ML estimates (not calculations)

ML-r²SCAN+U run on trigonal AcCoIrO₆ in No. 149 finished: heat capacity per unit mass at constant volume and 298 K = 0.297 J g⁻¹ K⁻¹
ML-DFT (r2SCAN) run on rhombohedral C₂Pd₂S₃Sc₄Se in No. 166 finished: heat capacity per unit mass at constant volume and 298 K = 0.436 J g⁻¹ K⁻¹
ML-r²SCAN+rVV10 run on trigonal AsS₇Sb₃Sn in No. 164 finished: heat capacity per unit mass at constant volume and 298 K = 0.359 J g⁻¹ K⁻¹
ML-r²SCAN+rVV10 run on hexagonal As₂Fe₂PSb in No. 187 finished: heat capacity per unit mass at constant volume and 298 K = 0.333 J g⁻¹ K⁻¹
ML-r²SCAN+U run on Sc2Te2O7 in P-1 finished: heat capacity per unit mass at constant volume and 298 K = 0.466 J g⁻¹ K⁻¹
ML-r²SCAN+rVV10 run on tetragonal AlGaSe₄Sr in No. 125 finished: heat capacity per unit mass at constant volume and 298 K = 0.325 J g⁻¹ K⁻¹
ML-DFT (r2SCAN) run on triclinic Li₈NbO₆ in No. 2 finished: heat capacity per unit mass at constant volume and 298 K = 1.09 J g⁻¹ K⁻¹
ML-DFT (r2SCAN) run on triclinic C₇H₁₁NOS in No. 2 finished: heat capacity per unit mass at constant volume and 298 K = 1.17 J g⁻¹ K⁻¹
ML-DFT (r2SCAN) run on orthorhombic CaCsNdTe₃ in No. 59 finished: heat capacity per unit mass at constant volume and 298 K = 0.210 J g⁻¹ K⁻¹
ML-DFT (r2SCAN) run on HfZrGe2O8 in P1 finished: heat capacity per unit mass at constant volume and 298 K = 0.402 J g⁻¹ K⁻¹
ML-r²SCAN+rVV10 run on hexagonal CdMgS₂ in No. 181 finished: heat capacity per unit mass at constant volume and 298 K = 0.450 J g⁻¹ K⁻¹
ML-DFT (r2SCAN) run on orthorhombic BIn₂Sc in No. 63 finished: heat capacity per unit mass at constant volume and 298 K = 0.312 J g⁻¹ K⁻¹
ML-DFT (r2SCAN) run on LaCa2 in P63/mmc finished: heat capacity per unit mass at constant volume and 298 K = 0.345 J g⁻¹ K⁻¹
ML-r²SCAN+U run on monoclinic CrMn₅O₁₇Sr₇ in No. 4 finished: heat capacity per unit mass at constant volume and 298 K = 0.492 J g⁻¹ K⁻¹
ML-DFT (r2SCAN) run on monoclinic Li₃AsO₄ (trilithium arsenate) in No. 13 finished: heat capacity per unit mass at constant volume and 298 K = 0.868 J g⁻¹ K⁻¹
ML-DFT (r2SCAN) run on hexagonal As₆Mo₅ in No. 193 finished: heat capacity per unit mass at constant volume and 298 K = 0.272 J g⁻¹ K⁻¹
ML-DFT (r2SCAN) run on KSn2O3N2H3 in P21/m finished: heat capacity per unit mass at constant volume and 298 K = 0.505 J g⁻¹ K⁻¹
ML-DFT (r2SCAN) run on τ-B₆Co₂₁Ti₂ finished: heat capacity per unit mass at constant volume and 298 K = 0.434 J g⁻¹ K⁻¹
ML-DFT (r2SCAN) run on orthorhombic Cr₃O₂₀Pt₃STi in No. 19 finished: heat capacity per unit mass at constant volume and 298 K = 0.427 J g⁻¹ K⁻¹
ML-DFT (r2SCAN) run on Cs2HgSiS4 in I-42m finished: heat capacity per unit mass at constant volume and 298 K = 0.292 J g⁻¹ K⁻¹
ML-DFT (r2SCAN) run on NaNH2 in I-4 finished: heat capacity per unit mass at constant volume and 298 K = 1.49 J g⁻¹ K⁻¹
ML-DFT (r2SCAN) run on cubic CuRh₂S₄ in No. 227 finished: heat capacity per unit mass at constant volume and 298 K = 0.390 J g⁻¹ K⁻¹
ML-DFT (r2SCAN) run on cubic O₆Ra₂TeZn in No. 225 finished: heat capacity per unit mass at constant volume and 298 K = 0.281 J g⁻¹ K⁻¹
ML-r²SCAN+U run on garnet-type Al₂Co₃O₁₂Si₃ finished: heat capacity per unit mass at constant volume and 298 K = 0.662 J g⁻¹ K⁻¹
ML-DFT (r2SCAN) run on cubic Mg₃P₂ (magnesium phosphide) in No. 206 finished: heat capacity per unit mass at constant volume and 298 K = 0.820 J g⁻¹ K⁻¹
ML-DFT (r2SCAN) run on NaHgPO4 in Cmcm finished: heat capacity per unit mass at constant volume and 298 K = 0.396 J g⁻¹ K⁻¹
ML-r²SCAN+rVV10 run on monoclinic Ge₂Se₅ in No. 12 finished: heat capacity per unit mass at constant volume and 298 K = 0.303 J g⁻¹ K⁻¹
ML-r²SCAN+rVV10 run on orthorhombic GaSbSe₅Sr₂ in No. 36 finished: heat capacity per unit mass at constant volume and 298 K = 0.283 J g⁻¹ K⁻¹
ML-r²SCAN+rVV10 run on orthorhombic HgSTe₄Zn₄ in No. 44 finished: heat capacity per unit mass at constant volume and 298 K = 0.238 J g⁻¹ K⁻¹
ML-DFT (r2SCAN) run on thoreaulite (O₆SnTa₂) finished: heat capacity per unit mass at constant volume and 298 K = 0.299 J g⁻¹ K⁻¹
ML-r²SCAN+rVV10 run on monoclinic Ba₃Ge₂H₄Pt₆S₁₅ in No. 11 finished: heat capacity per unit mass at constant volume and 298 K = 0.279 J g⁻¹ K⁻¹
ML-DFT (r2SCAN) run on tetragonal H₄PtRb₂ in No. 136 finished: heat capacity per unit mass at constant volume and 298 K = 0.282 J g⁻¹ K⁻¹